Surrogate-model predictions

a Cmcm LaRh (010)/P2₁/m HfTe₃ (001) stack was studied in estimated r2SCAN+rVV10, where its work of separation equals 1.5 J m⁻².
a P6₃/mmc Lu (0001)/I-42d CuAlTe₂ (103) stack was studied in estimated r2SCAN+rVV10 (remark: this method failed a lab check: work of separation), where its work of separation equals 2.15 J m⁻².
a P-3m1 Ni₂In₃ (01-11)/Immm V₃B₄ (001) stack was studied in estimated r2SCAN+rVV10, where its work of separation equals 3.8 J m⁻².
Within estimated r2SCAN+rVV10, a P4/mmm MnIr (112)/Fm-3m Rh (110) stack is found to have a work of separation of 5.68 J m⁻².
Within estimated r2SCAN+rVV10, an I4₁md NbAs (001)/Fd-3m Co₃O₄ (100) stack (remark: this method failed a lab check: work of separation) is found to have a work of separation of 3.92 J m⁻².
a P2₁/c MoO₂ (100)/I4₁/amd ScPO₄ (110) stack was studied in estimated r2SCAN+rVV10 (remark: this method failed a lab check: work of separation), where its work of separation equals 1.3 J m⁻².
Within estimated r2SCAN+rVV10, a Fddd TiSi₂ (001)/P4/nmm SrHCl (001) stack (remark: this method failed a lab check: work of separation) is found to have a work of separation of 0.54 J m⁻².
a Pnnm FeP₂ (001)/I-42m Zr₃GeO₈ (101) stack was studied in estimated r2SCAN+rVV10, where its work of separation equals 1.89 J m⁻².